Estimated by a model fitted to DFT

Crystal; Functional; Remark; Result
NbSe₂(0001) on top of Cr₅B₃(101); ML-predicted r²SCAN+rVV10; -; work of separation (WoS) 2.06 J/m^2
I4/mmm Ba4Sb2O(101) on Fm-3m CdF2(110); ML-predicted r²SCAN+rVV10; -; work of separation (WoS) 1.3 J/m^2
I41/a SrZnF4(112) on I41/a SrWO4(112); ML-predicted r²SCAN+rVV10; -; work of separation (WoS) 1.18 J/m^2
NbRu(110) on top of Ti₅Al₂C₃(0001); ML-predicted r²SCAN+rVV10; -; work of separation (WoS) 4.93 J/m^2
I-43d Cu15Si4(100) on I4/mmm WSi2(001); ML-predicted r²SCAN+rVV10; -; work of separation (WoS) 2.9 J/m^2
Ir₄Si₅(001) on top of FeNi₃(100); ML-predicted r²SCAN+rVV10; -; work of separation (WoS) 4.33 J/m^2
Cr₂AlC(0001) on top of Co₂Si(100); ML-predicted r²SCAN+rVV10; -; work of separation (WoS) 5.2 J/m^2
Bi₂O₂Te(103) on top of Te(10-10); ML-predicted r²SCAN+rVV10; -; work of separation (WoS) 0.36 J/m^2
P63mc MoN(10-10) on P6222 NbSi2(0001); ML-predicted r²SCAN+rVV10; -; work of separation (WoS) 3.29 J/m^2
corundum-type Al₂O₃(11−20) with a Sc(0001) overlayer; ML-predicted r²SCAN+rVV10; this method failed a lab check: a work of adhesion's change between two substrates; interfacial cleavage energy 2.31 J/m^2
Pmn21 Cu2HgSiS4(110) on I41/amd TbAsO4(110); ML-predicted r²SCAN+rVV10; -; work of separation (WoS) 0.52 J/m^2
P6/mmm YCu5(0001) on I4/mcm Nb5Si3(110); ML-predicted r²SCAN+rVV10; -; work of separation (WoS) 3.49 J/m^2